Properties predicted by machine learning for possibly hypothetical materials

Calculations on Mg2Rh4AlY in P4/mmm with ML-r2SCAN yield a bulk modulus of 142 GPa. With ML-r2SCAN, we obtain for an amorphous SiO2–HfO2 dielectric stack incorporating a layer of U–Mo–O with cation fractions of 75% U and 25% Mo (remark: a learned potential made the glass; this method failed a lab check; the HfO2 is largely crystalline) a threshold shift of -0.253 V.